Calculated results with some random noise added

| Compound | Space group | Case | Functional | Remark | Result |
|---|---|---|---|---|---|
| MgO | Fm-3m | N on O's site next to Na on Mg's site | approximate HSE06 | - | ε(-1/-2) measured down from the conduction band edge 3.04 eV |
| 4H-SiC | - | Al on Si's site next to Mg on Si's site | approximate HSE06 | - | ε(0/-1) − E_V 0.74 eV |
| polar orthorhombic HfO2 | - | complex of H at an interstitial site and Sr substituting for Hf at nearest-neighbour separation | approximate HSE06 | - | binding energy (attraction positive) for Sr_Hf(-2) + H_i(-1) → Sr_Hf–H_i(-3) 0.28 eV |
| diamond | - | vacancy left by a missing C atom with a single C vacancy as its nearest neighbour | approximate HSE06 | - | thermodynamic +2/+1 level above the valence band 0.32 eV |
| zinc-blende SiGe | - | vacancy of Si next to interstitial O, an ordered alloy | approximate HSE06 | v_Si–O_i(-2) can rearrange into a lower defect | pair binding energy (v_Si(-2) + O_i(0) → v_Si–O_i(-2)) 0.97 eV |
| zinc-blende ZnSe | - | Hf on interstitial sites with charge +4 | approximate r2SCAN | In r2SCAN a form with the displaced host atom further from the guest, or the host further rearranged, lies up to 0.1 eV below the lowest compact form | migration barrier (in all three dimensions) 0.93 eV |
| quartz-type GeO2 | - | empty Ge lattice site and F substituting for O on neighbouring sites | approximate HSE06 | F_O–v_Ge(-3) may not be converged; F_O–v_Ge can rearrange into a lower defect; v_Ge can rearrange into a lower defect | reaction energy gain for F_O(-1) + v_Ge(-2) → F_O–v_Ge(-3) 3.44 eV |
| bixbyite In2O3 | Ia-3 | Ga_In-Mo_In pair | approximate HSE06 | - | complex binding energy with E_F at mid-gap 0.12 eV |
| hafnon (HfSiO4) | - | one Ti atom in place of a host Hf atom as a nearest neighbour of the La_Hf substitutional defect | approximate HSE06 | - | transition level for 0/-1 relative to the VBM 0.71 eV |
| Ir | Fm-3m | Ti migration by the vacancy mechanism, fcc, on Ir's site, paired with a vacancy of Ir | approximate r2SCAN | - | long-range migration barrier (in all three dimensions) 2.96 eV |
| 2H-AlN | - | nitrogen vacancy beside sulfur at a nitrogen site | approximate HSE06 | - | transition level above valence band (0/-1) 4.68 eV |
| monoclinic ZrO2 | - | complex of La occupying one Zr site and the Hf-on-Zr substitution at nearest-neighbour separation | approximate HSE06 | - | binding energy with pair and constituents neutral 0.11 eV |
| wurtzite GaN | - | As on N's site next to Mn on Ga's site | approximate HSE06 | - | binding energy (positive if they attract) (As_N(0) + Mn_Ga(+1) → As_N–Mn_Ga(+1)) 1.12 eV |
| alpha-Al2O3 | - | 1NN complex of the Al vacancy with the Ca_Al substitutional defect | approximate HSE06 | Ca_Al–v_Al(-4) may not be converged; Ca_Al–v_Al can rearrange into a lower defect; v_Al can rearrange into a lower defect | Fermi-level-dependent binding energy at the conduction band's bottom -0.84 eV |
| AlAs | F-43m | -3 state of the La_Al-V_Al pair, zinc-blende | approximate r2SCAN | - | migration barrier (in all three dimensions) 2.21 eV |
| In0.5Ga0.5As, with In and Ga in alternate (001) planes (the real alloy is mostly random) | - | He on interstitial sites [0] | approximate r2SCAN | - | activation energy for migration (within the (0 0 1) plane) 0.5 eV |